Estimates, from a fitted model

For each compound: ML-estimated static permittivity; ML-estimated highest phonon frequency [cm⁻¹]; ML-estimated band gap [electronvolts]; ML-estimated hardness [GPa]; ML-estimated volume per atom [Å³]
Mg<sub>2</sub>LaNbSi<sub>2</sub>O<sub>10</sub> = 12 1031 4.27 8.0 12.0
trigonal barium calcium vanadium oxide (Ba<sub>3</sub>Ca<sub>2</sub>V<sub>4</sub>O<sub>15</sub>) (P-3m1) = 12 944 3.27 4.18 15.0
Cr<sub>2</sub>H<sub>4</sub>PtO<sub>10</sub> = 6.4 2060 1.81 3.07 11.3
NaLa<sub>2</sub>Ti<sub>2</sub>P<sub>3</sub>O<sub>15</sub> = 15 1153 3.48 6.8 12.8
monoclinic PrReSO<sub>8</sub> (P2<sub>1</sub>/c) = 9 1297 3.17 3.47 14.4
calcium titanium tin oxide (Ca<sub>3</sub>Ti<sub>2</sub>Sn<sub>3</sub>O<sub>13</sub>) = 39 783 3.45 6.9 12.5
Al<sub>0.37</sub>Fe<sub>0.63</sub>O<sub>2</sub>H = 14 1906 2.45 8.7 8.4
ErTeClO<sub>3</sub> = 9 733 4.19 2.72 18.9
potassium magnesium titanium oxide (K<sub>2</sub>MgTiO<sub>4</sub>) = 8 795 4.90 3.92 15.8
RbK2ScV2O8 = 12 937 3.38 3.56 16.0
In0.95As0.05Te = 31 142 0.63 1.27 31
sodium tungsten sulfide (Na<sub>2</sub>WS<sub>4</sub>) = 7.8 481 2.44 1.17 24
Cr1 Pd1 S6 Sb1 = 20 427 0.83 2.48 19.9
KYbMo2As4O18 = 10 1077 2.82 4.92 14.5
Bi0.69Y0.31VO4 = 31 903 2.60 4.96 13.6
CsKO = 11 285 2.29 1.06 26
Yb<sub>2</sub>Se<sub>2</sub>CN<sub>2</sub> = 13 1370 2.40 4.55 18.9
K2ZnO2 = 9 569 3.73 2.11 17.8
tin manganese oxide (SnMnO<sub>2</sub>) = 16 574 2.03 3.34 15.3
triclinic zinc praseodymium oxide (Zn<sub>2</sub>Pr<sub>2</sub>O<sub>5</sub>) (P-1) = 21 624 3.77 7.0 13.3
CaZr<sub>0.1</sub>Ti<sub>3.9</sub>Cu<sub>3</sub>O<sub>12</sub> = 130 763 1.64 10.5 10.1
Ba<sub>3</sub>EuNbSi<sub>4</sub>O<sub>15</sub> = 10 1062 3.18 7.3 14.9
orthorhombic sodium praseodymium titanium oxide (NaPrTiO<sub>4</sub>) (Pnma) = 33 791 3.91 6.3 13.0
rhombohedral barium europium tantalum oxide (Ba<sub>3</sub>EuTa<sub>3</sub>O<sub>12</sub>) (R-3m) = 31 840 3.35 8.1 14.6